Machine-learning estimates, not calculations

| Formula | Symmetry | System | Theory | Result |
|---|---|---|---|---|
| monoclinic Ga2O3 | - | F_O–Na_Ga pair | ML-predicted HSE06 | pair binding energy (EF = Ev + Eg/2, energy cost of separating the pair) 1.59 eV |
| 4H-SiC | P63mc, No. 186 | As_C–Sr_Si pair | ML-HSE06 | pair binding energy (As_C^{+1} + Sr_Si^{-2} ⇌ (As_C–Sr_Si)^{-1}, energy cost of separating the pair) 0.97 eV |
| θ-Al2O3 | - | C_Al–C_Al pair | surrogate HSE06 | pair binding energy (C_Al^{-2} + C_Al^{-2} ⇌ (C_Al–C_Al)^{-4}, energy cost of separating the pair) 1.9 eV |
| diamond-cubic Ge | Fd-3m | interstitial Cu next to interstitial H | surrogate HSE06 | pair binding energy (n-type limit, EF = Ec, energy cost of separating the pair) 1 eV |
| monoclinic HfO2 | - | Hf_O–Mo_Hf pair | ML-predicted HSE06 | pair binding energy (Hf_O^{+4} + Mo_Hf^{0} ⇌ (Hf_O–Mo_Hf)^{+4}, energy cost of separating the pair) 1.45 eV |
| wurtzite GaN | P63mc, No. 186 | Mn_i–N_i pair | ML-HSE06 | pair binding energy (neutral pair from neutral constituents, energy cost of separating the pair) 1.76 eV |
| Si-I | - | Fe_i–O_i pair | ML-HSE06 | pair binding energy (p-type limit, EF = Ev, energy cost of separating the pair) 0.44 eV |
| rutile TiO2 | - | Sn_Ti–Be_i pair | ML-HSE06 | pair binding energy (Sn_Ti^{0} + Be_i^{+1} ⇌ (Sn_Ti–Be_i)^{+1}, energy cost of separating the pair) -0.06 eV |
| zinc-blende GaP | F-43m, No. 216 | Cu_Ga–F_i pair | ML-predicted HSE06 | pair binding energy (Cu_Ga^{-2} + F_i^{-1} ⇌ (Cu_Ga–F_i)^{-3}, energy cost of separating the pair) -0.69 eV |
| zinc-blende ZnSe | - | Sn_Zn–V_Se pair | ML-estimated HSE06 | pair binding energy (neutral pair from neutral constituents, energy cost of separating the pair) 1.55 eV |
| rock-salt MgO | - | S_O–H_i pair | ML-HSE06 | pair binding energy (S_O^{+2} + H_i^{+1} ⇌ (S_O–H_i)^{+3}, energy cost of separating the pair) -0.33 eV |
| wurtzite AlN | P63mc | C on N's site next to Fe on Al's site | ML-estimated HSE06 | pair binding energy (C_N^{-1} + Fe_Al^{0} ⇌ (C_N–Fe_Al)^{-1}, energy cost of separating the pair) 0.36 eV |